At the ML-r²SCAN+rVV10 and r²SCAN level, Zn₂B₂S₆ [P4₃2₁2] shows a conduction-band Fröhlich electron–phonon coupling constant of 1.21.

At the ML-r2SCAN level, InCd₂AlS₄ [I4̄] shows a conduction-band Fröhlich electron–phonon coupling constant of 1.19.

According to ML-r2SCAN, Na2La2PtO6 [C2] has a conduction-band Fröhlich electron–phonon coupling constant of 4.5.

At the ML-r2SCAN level, Cs₂CdO₂ [Pbcn] shows a conduction-band Fröhlich electron–phonon coupling constant of 2.55.

According to ML-r2SCAN, Na₂GeSiS₄ [P1] has a conduction-band Fröhlich electron–phonon coupling constant of 2.73.

At the ML-r2SCAN level, Lu7PbIrO8 [F-43m] shows a conduction-band Fröhlich electron–phonon coupling constant of 1.62.

At the ML-r²SCAN+rVV10 and r²SCAN level, MgSnAsP [I2₁2₁2₁] shows a conduction-band Fröhlich electron–phonon coupling constant of 0.169.

According to ML-r2SCAN, Zn₁₆As₄Se₉S [F4̄3m] has a conduction-band Fröhlich electron–phonon coupling constant of 0.297.

At the ML-r2SCAN level, Ba₂SrCa₃O₆ [Pnma] shows a conduction-band Fröhlich electron–phonon coupling constant of 2.97.

At the ML-r²SCAN+rVV10 and r²SCAN level, Ag₂Ga₂SSe₃ [C2] shows a conduction-band Fröhlich electron–phonon coupling constant of 0.286.

According to ML-r²SCAN+rVV10 and r²SCAN, K7LiCd2As4 [P-1] has a conduction-band Fröhlich electron–phonon coupling constant of 0.94.

At the ML-r²SCAN+rVV10 and r²SCAN level, K₃BiO₃ [P2₁3] shows a conduction-band Fröhlich electron–phonon coupling constant of 5.9.

According to ML-r²SCAN+rVV10 and r²SCAN, Rb₃AlTlS₄ [Pbam] has a conduction-band Fröhlich electron–phonon coupling constant of 3.68.

At the ML-r2SCAN level, TiCu₂HgMo₄Se₅S₇ [I4̄2m] shows a conduction-band Fröhlich electron–phonon coupling constant of 0.203.

According to ML-r2SCAN, Rb₄MgW₂O₆F₆ [C2/c] has a conduction-band Fröhlich electron–phonon coupling constant of 12.0.

According to ML-r2SCAN, ThSi₂O₆ [C2/c] has a conduction-band Fröhlich electron–phonon coupling constant of 9.3.

According to ML-r2SCAN, ZnBeS2 [P63mc] has a conduction-band Fröhlich electron–phonon coupling constant of 0.74.

At the ML-r2SCAN level, SnCO₃ [P4mm] shows a conduction-band Fröhlich electron–phonon coupling constant of 4.4.

At the ML-r²SCAN+rVV10 and r²SCAN level, AgInHfTe₄ [I4̄] shows a conduction-band Fröhlich electron–phonon coupling constant of 0.59.

At the ML-r²SCAN+rVV10 and r²SCAN level, P₂O₅ [Pnma] shows a conduction-band Fröhlich electron–phonon coupling constant of 1.73.

At the ML-r2SCAN level, MoBi4S8 [F-43m] shows a conduction-band Fröhlich electron–phonon coupling constant of 1.33.

At the ML-r2SCAN level, SrB₄Se₆F₂ [P1̄] shows a conduction-band Fröhlich electron–phonon coupling constant of 1.70.

At the ML-r2SCAN level, SrAl₄O₇ [Pnma] shows a conduction-band Fröhlich electron–phonon coupling constant of 3.63.

According to ML-r2SCAN, Mg₄Y₆O₁₂S [I4̄3m] has a conduction-band Fröhlich electron–phonon coupling constant of 2.24.

According to ML-r2SCAN, Ag₂ZnSiSeS₃ [Cm] has a conduction-band Fröhlich electron–phonon coupling constant of 0.54.

According to ML-r²SCAN+rVV10 and r²SCAN, C3H6AuIN2S [P21/c] has a conduction-band Fröhlich electron–phonon coupling constant of 3.22.

At the ML-r²SCAN+rVV10 and r²SCAN level, Ba₂ZnSbAs [Cmc2₁] shows a conduction-band Fröhlich electron–phonon coupling constant of 1.05.

According to ML-r2SCAN, Ba₅Nd₃F₁₉ [R3m] has a conduction-band Fröhlich electron–phonon coupling constant of 9.3.

According to ML-r2SCAN, CaMgGe₂P₄ [I4̄] has a conduction-band Fröhlich electron–phonon coupling constant of 0.55.

According to ML-r²SCAN+rVV10 and r²SCAN, SbOBr₂ [C2] has a conduction-band Fröhlich electron–phonon coupling constant of 2.60.

According to ML-r2SCAN, GeB₂O₅ [P1] has a conduction-band Fröhlich electron–phonon coupling constant of 1.97.

At the ML-r²SCAN+rVV10 and r²SCAN level, K₂O [R3̄m] shows a conduction-band Fröhlich electron–phonon coupling constant of 2.22.